Wherever a method is named below, the value is a machine-learned estimate of what it would give, not a calculation or measurement. Some random noise has been added.

The ML-r2SCAN meta-GGA value of the best-site segregation energy (interface minus semiconductor interior) for an interstitial lithium atom at the interface of CoSi2 on Ge(110) (remark: an idealized interface) is about -1.0 eV.
Method: ML-HSE06 hybrid DFT; property: complex binding energy for neutral defects (> 0 is attractive); structure: C on Si's site next to interstitial Zr in diamond cubic Si (Fd-3m); value: about 0.1 eV.
Question: For a complex of cobalt in an interstitial position and a substitutional sulfur atom (Co_i–S_Ge) in α-Ge, what is the binding energy (positive if they attract) (between neutral defects) in ML-HSE06 hybrid DFT? Answer: about 1.5 eV.
Using ML-r2SCAN+rVV10, we find that the relaxed interfacial work of separation for the Cu(111)/HfSiO4(101) (zircon structure) junction incorporating boron impurities at 1.4e15 cm⁻² (remark: this method failed a lab check: a work of adhesion's change between two substrates) is 0.9 J m⁻².
This section concerns the Bi(0001)/CoSi2(110) (fluorite structure) stack with manganese impurities at 9.2e14 cm⁻² between the layers (remark: this method has passed no lab check, and failed one on pairs that react), whose relaxed work of separation (cost per unit area of detaching the film, with the impurity on the more favourable face) in ML-r2SCAN+rVV10 is about 1.32 J m⁻².
The entry for the interface between Rh(001) and SiO2(0001) (quartz structure) containing an amount of chlorine equivalent to 0.13 ML (remark: this method failed a lab check: a work of adhesion's change between two substrates) records the ML-r2SCAN+rVV10 work of separation (relaxed, with the impurity staying on whichever surface gives the lower energy) as 0.4 J m⁻².
Here the binding energy Eb (neutral pair from neutral constituents, positive if bound) for the Nb_i–F_C center in 3C-silicon carbide (F-43m) is given by ML-HSE06 hybrid DFT as 3.6 eV.
